Calculated results with some random noise added

alpha-Al2O3 (space group R-3c), nearest-neighbor pair of a vacant aluminum site and yttrium replacing an aluminum atom
functional: approximate HSE06
remark: Y_Al–v_Al(+1) can rearrange into a lower defect; the host may rearrange around Y_Al–v_Al(+1); Y_Al–v_Al can rearrange into a lower defect
transition level above valence band (+1/0): 0.93 eV

monoclinic HfO2 (space group P21/c), Lu-on-Hf substitution and the F interstitial on neighbouring sites
functional: approximate HSE06
remark: Lu_Hf–F_i(+1) can rearrange into a lower defect; the host may rearrange around Lu_Hf–F_i(+1); a lower state of Lu_Hf–F_i(+1) may be missing; Lu_Hf–F_i(0) can rearrange into a lower defect; the host may rearrange around Lu_Hf–F_i(0); Lu_Hf–F_i can rearrange into a lower defect
+1/0 level, VBM-referenced: 0.44 eV

3C-SiC (space group F-43m), O on C's site next to a vacancy of C
functional: approximate HSE06
neutral-state association energy: 1.77 eV